ML estimates for materials that may not exist (not simulated directly):

- AlBiS3 (Pnma), (001) surface, from the bulk band edges: ML-r2SCAN+rVV10 ionization potential (IP) 6.28 eV
- NaO8ScW2 (C2/c): ML-r2SCAN total (electronic + ionic) dielectric constant 15.0
- Al2VBiO7 (P1): ML-r2SCAN isotopically pure average lattice thermal conductivity at 300 K (r2SCAN, BTE) 3.4 W/(m K)
- glassy tungsten magnesium oxynitride (Mg/(W+Mg) = 0.31, N/(N+O) = 0.35): ML-r2SCAN+rVV10 (remark: a learned potential made the glass) mass density ρm 6.67 g cm⁻³
- a-Sc0.8Ga0.2O1.29N0.14/gallium nitride interface: ML-r2SCAN with hybrid band edges (remark: a learned potential made the glass; this method failed a lab check) conduction band offset (CBO, barrier for electrons) 1.49 eV
- C2PaY2 (P-3m1), C–Y antisite pair, charge: 0: ML-r2SCAN site-exchange energy for two neighboring atoms 7.94 eV
- Ge/In0.25Al0.75P on GaAs(001): ML-HSE06+SOC (remark: this method failed a lab check) band offset VBM(Ge) − VBM(In0.25Al0.75P) 1.43 eV
- Zr2Ga on top of AlGaN2(10-10): ML-r2SCAN interface energy -0.38 J/m2
- Mg5S6Zn (C2/m), V_Mg center, in the growth that favours it most: ML-r2SCAN with HSE06 band edges (remark: further charges may be stable) formation energy (EF = Eg/2) 0.31 eV
- cubic yttrium hexaboride (111) on top of cubic titanium carbide (100): ML-r2SCAN+rVV10 (remark: this method failed a lab check) work per unit area to separate the interface into two free surfaces 2.06 J/m2
- rhombohedral bismuth(01-12) on top of bcc vanadium(111), fit 2: ML-r2SCAN+rVV10 (remark: this method failed a lab check) work per unit area to separate the interface into two free surfaces 2.88 J/m2
- amorphous Ta72Ba28 oxide: ML-r2SCAN (remark: a learned potential made the glass) total dielectric constant (electronic + ionic) 16.1